Estimated by a model fitted to DFT

compound & functional & remark & work of separation per unit area [J/m²] \\
\hline
CoAl (111)/Tl (0001) & ML-estimated r²SCAN+rVV10 & - & 2.22 \\
Cmcm ZrGe2(001) on I4/mmm TiAl3(001) & ML-estimated r²SCAN+rVV10 & - & 2.96 \\
Pt$_{3}$Si (10$\bar{1}$)/ThNi$_{2}$ (10$\bar{1}$1) & ML-estimated r²SCAN+rVV10 & - & 3.97 \\
LaNi$_{2}$ (100)/Ra (110) & ML-estimated r²SCAN+rVV10 & - & 1.31 \\
Y$_{5}$Si$_{3}$ (10$\bar{1}$0)/cubic GeTe (100) & ML-estimated r²SCAN+rVV10 & this method failed a lab check: work of separation & 2.32 \\
TiTc (100)/NiSb$_{2}$ (101) & ML-estimated r²SCAN+rVV10 & - & 3.18 \\
I4/mmm WSi2(101) on Im-3m Li(111) & ML-estimated r²SCAN+rVV10 & - & 2.48 \\
Cs$_{2}$ZrCl$_{6}$ (111)/RbHoS$_{2}$ (0001) & ML-estimated r²SCAN+rVV10 & - & 0.25 \\
rhombohedral CuAlO$_{2}$ (01$\bar{1}$2)/BeAl$_{2}$O$_{4}$ (100) & ML-estimated r²SCAN+rVV10 & - & 1.24 \\
SrMg (111)/Mg$_{2}$Si (111) & ML-estimated r²SCAN+rVV10 & this method failed a lab check: work of separation & 1.1 \\
cubic NbN (100)/ThRh$_{3}$ (100) & ML-estimated r²SCAN+rVV10 & - & 3.72 \\
Cu$_{3}$TaSe$_{4}$ (110)/AlGaAs$_{2}$ (100) [zincblende (110)] & ML-estimated r²SCAN+rVV10 & - & 0.83 \\
P4/mmm Sr2Nb5O9(001) on P-3m1 TiS2(0001) & ML-estimated r²SCAN+rVV10 & this method failed a lab check: work of separation & 1.65 \\
SrNb$_{2}$O$_{6}$ (010)/cubic ZnS (110) & ML-estimated r²SCAN+rVV10 & - & 0.56 \\
CaTe (100)/Cu$_{2}$HgSiTe$_{4}$ (001) & ML-estimated r²SCAN+rVV10 & - & 0.64 \\
Ru (0001)/MoSi$_{2}$ (110) & ML-estimated r²SCAN+rVV10 & - & 5.1 \\